| formula | method | result |
|---|---|---|
| Fddd RuAl2(001) on R-3c LaAlO3(10-14), fit 2 | ML-r²SCAN+rVV10 with HSE06 band edges | barrier height for holes going from RuAl2 to LaAlO3 4.16 eV |
| SrAu2O4(100) [I41/a]/AlGaAs2(100) [P-4m2] [zincblende (110)] interface | ML-r²SCAN+rVV10 with HSE06 band edges | barrier height for holes going from SrAu2O4 to AlGaAs2 -1.51 eV |
| As2Te3(001) [C2/m]/Si3N4(10-10) [P63/m] interface | ML-r²SCAN+rVV10 with HSE06 band edges | barrier height for holes going from As2Te3 to Si3N4 1.64 eV |
| I41/a SrWO4(112) on Cm InGa3N4(010) [wurtzite (11-20)] | ML-r²SCAN+rVV10 with HSE06 band edges | barrier height for holes going from SrWO4 to InGa3N4 -2.29 eV |
| GaSb(110) [F-43m]/NaI(110) [Fm-3m] interface, lattice match 2 | ML-r²SCAN+rVV10 with HSE06 band edges | barrier height for holes going from GaSb to NaI 2.47 eV |
| Fm-3m MnS(100) on F-43m GaAs(110) | ML-r²SCAN+rVV10 with HSE06 band edges | barrier height for holes going from MnS to GaAs -0.71 eV |
| Bi2GeTe4(0001) [R-3m]/Cs2HgO2(110) [I4/mmm] interface | ML-r²SCAN+rVV10 with HSE06 band edges | barrier height for holes going from Bi2GeTe4 to Cs2HgO2 0.28 eV |
| PbF2(110) [Fm-3m]/CaTe(100) [Fm-3m] interface | ML-r²SCAN+rVV10 with HSE06 band edges | barrier height for holes going from PbF2 to CaTe -3.54 eV |
| GaP(100) [F-43m]/SiC(110) [F-43m] interface | ML-r²SCAN+rVV10 with HSE06 band edges | barrier height for holes going from GaP to SiC 0.76 eV |
| InP(100) [F-43m]/SrTiN2(001) [P4/nmm] interface | ML-r²SCAN+rVV10 with HSE06 band edges | barrier height for holes going from InP to SrTiN2 0.32 eV |
| AlAs(110) [F-43m]/SrHfO3(010) [Pnma] interface | ML-r²SCAN+rVV10 with HSE06 band edges | barrier height for holes going from AlAs to SrHfO3 3.08 eV |
| MgCl2(0001) [P-3m1]/Si(111) [Fd-3m] interface, lattice match 2 | ML-r²SCAN+rVV10 with HSE06 band edges | barrier height for holes going from MgCl2 to Si -3.90 eV |